formula	theory	remark	electron barrier height [eV]
monolayer PbI2 on Pt3Sn(111)	ML-r²SCAN+rVV10 with HSE06 band edges	this method failed a lab check	0.56